formula & symmetry & theory & plasma energy [eV] \\
\hline
orthorhombic Au$_{7}$Rh$_{4}$ & Immm, orthorhombic & ML-DFT (r2SCAN) & 4.34 \\
tetragonal Si$_{8}$Ni$_{7}$P$_{8}$Pd & I4mm, tetragonal & ML-DFT (r2SCAN) & 3.00 \\
Zr5Sn3P & P63/mcm & ML-DFT (r2SCAN) & 2.55 \\
monoclinic Bi$_{2}$PdMg & Pm, monoclinic & ML-DFT (r2SCAN) & 4.96 \\